ML estimates for known or invented materials (not simulated directly).

| compound | symmetry | theory | result |
|---|---|---|---|
| SrAl2Sb2O7 | R32 | ML-r2SCAN | electronic permittivity 3.24 |
| Ti2PtO6 | Pbcn | ML-r2SCAN | electronic permittivity by r2SCAN 7.80 |
| rhombohedral RhCaF6 | No. 148 | ML-r2SCAN and HSE06 | electronic permittivity 2.35 |
| orthorhombic Sn2AgF5 | No. 63 | ML-r2SCAN | electronic permittivity 3.23 |
| orthorhombic Hg3I5 | No. 31 | ML-r2SCAN | electronic permittivity by r2SCAN 5.56 |
| monoclinic Nb3CsO8 | No. 15 | ML-r2SCAN | electronic permittivity by r2SCAN 4.09 |
| monoclinic AuUP2O8 | No. 12 | ML-HSE06 | electronic permittivity 3.01 |
| monoclinic CrGaO3 | No. 12 | ML-r2SCAN+U and HSE06 | electronic permittivity 4.07 |
| orthorhombic PbZrS3 | No. 55 | ML-HSE06 | electronic permittivity 8.4 |
| cubic SrRb3KAsF9 | No. 225 | ML-r2SCAN0 | electronic permittivity 2.07 |
| monoclinic RaY2O14P3 | No. 9 | ML-r2SCAN+U and HSE06 | electronic permittivity 2.94 |
| monoclinic AlGa3Sb2As2 | No. 5 | ML-r2SCAN | electronic permittivity by r2SCAN 12.5 |
| olivine-type dilithium tetrachlorozincate | - | ML-r2SCAN and r2SCAN+rVV10 | electronic permittivity 2.86 |
| cubic PdCsF3 | No. 221 | ML-r2SCAN and HSE06 | electronic permittivity 3.14 |
| rhombohedral Hf3N4 (hafnium(IV) nitride) | No. 166 | ML-r2SCAN | electronic permittivity 8.9 |
| tetragonal Al5AgSe8 | No. 111 | ML-HSE06 | electronic permittivity 5.47 |
| triclinic Ta2Sn2O7 | No. 2 | ML-HSE06 | electronic permittivity 5.02 |
| trigonal Hf2TaCr3Sr3O14 | No. 150 | ML-HSE06, on the structure from r2SCAN+U | electronic permittivity 3.89 |
| monoclinic SiGeB4O10 | No. 4 | ML-HSE06 | electronic permittivity 2.49 |
| monoclinic Sn2Sc2O7 | No. 12 | ML-r2SCANh | electronic permittivity 3.49 |
| MgCrF5 | P21/c | ML-HSE06 | electronic permittivity 2.19 |
| tetragonal NaSb4F13 | No. 82 | ML-HSE06 | electronic permittivity 2.55 |
| monoclinic Mn2SO6H2 | No. 12 | ML-r2SCAN | electronic permittivity 2.88 |
| cubic Cd2Si2Ge15Se4O32 | No. 201 | ML-HSE06 | electronic permittivity 3.97 |